These calculated values have been blurred a little, so none is exact.

Modelling H migration by the interstitial mechanism in BN (P63/mmc, hexagonal, charge -1) with approximate DFT-r2SCAN, one finds that the migration energy in the (0 0 1) plane is about 0.4 eV.
The value we adopt for the approximate DFT-HSE06 (+2/+1) defect level below the bottom of the conduction band of a missing O atom in MgO (Fm-3m) is 4.4 eV.
The approximate r2SCAN+rVV10 prediction for the ideal work of separation of body-centered cubic Nb(100)/monoclinic HfZrO4(001) [ferroelectric hafnia (100)] (remark: this method failed a lab check: work of separation) is about 2.2 J m⁻².
Entry for Ga for Ge in the film (site 15, with 6 Ti, 1 Ge and 1 Si as neighbours) at a contact of amorphous Ti0.50(Si,Ge)0.50 on Si0.5Ge0.5, wide sample 3: approximate r2SCAN (VASP, relaxed) E_seg relative to the bulk = about -0.19 eV.
For reference, the approximate DFT-HSE06 metastable (-1/-2) defect level below the bottom of the conduction band for Nb on Hf's site next to a vacancy of Hf in monoclinic HfO2 (P21/c) (remark: Nb_Hf–v_Hf can rearrange into a lower defect) is about 4.11 eV.
Q: What is the approximate DFT-r2SCAN E_seg at the most stable site for W alloyed with Os (T = 750 K)? A: about -1.7 eV.
Approximate r2SCAN+rVV10 with HSE06 band edges | 1L-SnS2/1L-PtS2 (remark: this method failed a lab check: barrier for holes) | VBM of PtS2 relative to SnS2 | 0.8 eV
In the case of O migration by the vacancy mechanism in SiC (F-43m, 3C, on Si's site, paired with a vacancy of Si, charge 0, unpaired electrons: 2) (remark: The search reached its limit of time before it had tried every likely hop, so a lower path is likelier than usual; In r2SCAN the search met a form with two or more host atoms on other elements' sites, 4.7 eV under the path's top; The r2SCAN search in 128 sites also met a path whose top is at only about 6.1 eV; If the spin changes on the way, to 0 unpaired electrons, the barrier in r2SCAN could be as low as 4.90 eV, or lower if opposite spins part; If the spin changes on the way, to 0 unpaired electrons, the barrier in HSE06 could be as low as 5.23 eV, or lower if opposite spins part; In r2SCAN, in the smaller cell, this record's own spin lies at only 5.03 eV at the highest saddle of the path with 0 unpaired electrons), the 3D migration barrier from approximate DFT-r2SCAN is 7.34 eV.
The entry for hexagonal Zr(0001) on trigonal Ge2Sb2Te5(0001) (remark: this method failed a lab check: a barrier's change between two metals on one substrate) records the approximate r2SCAN+rVV10 with HSE06 band edges p-type Schottky barrier height as about -0.2 eV.
In the case of interstitial Co (Co_i) diffusion in rhombohedral LiO3Ta (singly positive, unpaired electrons: 2), the migration energy in the (0 0 1) plane from approximate DFT-HSE06 is about 1.33 eV.
For N on the O site adjacent to F on the O site in ferroelectric orthorhombic HfO2, approximate DFT-r2SCAN gives the metastable (-1/-2) defect level above the top of the valence band as about 5.24 eV.
Density functional theory with approximate HSE06 + SOC puts the CBM of Hg0.5Zn0.5Se relative to Zn0.25Mg0.75Se for a Zn0.25Mg0.75Se/Hg0.5Zn0.5Se heterostructure on a (001) InP substrate at about -1.31 eV.
Turning to a missing Ti atom adjacent to F on the O site in anatase (O2Ti), the approximate DFT-HSE06 metastable (-2/-3) defect level below the bottom of the conduction band amounts to 2.5 eV.
If you need the bulk-to-interface segregation energy ΔE_seg (Si0.75Ge0.25 bulk reference) for a substitutional N impurity (Ge or Si site) at the Si0.75Ge0.25-on-Si(001) interface (1.69×10¹⁴ cm⁻²) (remark: another sort of site lies lower; the alloy is an ordered stand-in; a nearly equal site gives another shift), approximate DFT-HSE06 gives -0.1 eV.
The value we adopt for the approximate DFT-r2SCAN lowest energy found at a separation of 4.27 Å relative to the nearest-neighbor pair (charge state +3) of a missing O atom adjacent to Nb on the Ti site in anatase (O2Ti) is -0.2 eV.
Based on approximate r2SCAN with HSE06 band edges, the n-type Schottky barrier height for an YZn3 contact to InAlAs2(110) (remark: this method failed its lab check) is estimated at 0.3 eV.
